Machine-learning estimates, not calculations

## NdGa2(10-12) on ferroelectric orthorhombic ZrO2(110)
ML-r²SCAN+rVV10 results
remark: this method failed a lab check: work of separation
ideal work of separation: 1.8 J m⁻²

## Pmmn Ag3Sn(001) on Pmn21 Cu2MgSiS4(110)
ML-r²SCAN+rVV10 results
remark: this method failed a lab check: work of separation
ideal work of separation: 0.5 J m⁻²

## HfW2(100) on GeS(001)
ML-r²SCAN+rVV10 results
remark: this method failed a lab check: work of separation
ideal work of separation: 3.3 J m⁻²

## P63/mcm Nb5N6(10-12) on Ima2 Ca2Al2O5(010)
ML-r²SCAN+rVV10 results
remark: this method failed a lab check: work of separation
ideal work of separation: 2.3 J m⁻²

## BaAg2(011) on LaCuO2(01-12)
ML-r²SCAN+rVV10 results
remark: this method failed a lab check: work of separation
ideal work of separation: 0.8 J m⁻²

## MgBe2N2(0001) on BaAl2O4(0001)
ML-r²SCAN+rVV10 results
ideal work of separation: 2.5 J m⁻²

## Fe2B(001) on VH2(111)
ML-r²SCAN+rVV10 results
ideal work of separation: 4 J m⁻²

## Mo2GaC(10-12) on SrMg2Bi2(10-11)
ML-r²SCAN+rVV10 results
remark: this method failed a lab check: work of separation
ideal work of separation: 1.5 J m⁻²

## Au(100) on LaZn(100)
ML-r²SCAN+rVV10 results
ideal work of separation: 3.2 J m⁻²

## P63/mmc ZrNi3(0001) on Fm-3m Rh(100)
ML-r²SCAN+rVV10 results
ideal work of separation: 4.9 J m⁻²

## Mo5Ge3(110) on MgCu2(111)
ML-r²SCAN+rVV10 results
ideal work of separation: 3.2 J m⁻²

## Fm-3m RbCl(110) on Fm-3m NaCl(110)
ML-r²SCAN+rVV10 results
ideal work of separation: 0.3 J m⁻²

## Ru5Si3(110) on Mg2NF(101)
ML-r²SCAN+rVV10 results
remark: this method failed a lab check: work of separation
ideal work of separation: 1.6 J m⁻²

## LaSe(100) on KSmS2(10-14)
ML-r²SCAN+rVV10 results
remark: this method failed a lab check: work of separation
ideal work of separation: 1.2 J m⁻²

## Fd-3m LiGa(110) on I4/m Ti5Se4(100)
ML-r²SCAN+rVV10 results
ideal work of separation: 0.9 J m⁻²

## F-43m GaAs(111)B on P63mc PbI2(0001) [4H polytype]
ML-r²SCAN+rVV10 results
ideal work of separation: 0.2 J m⁻²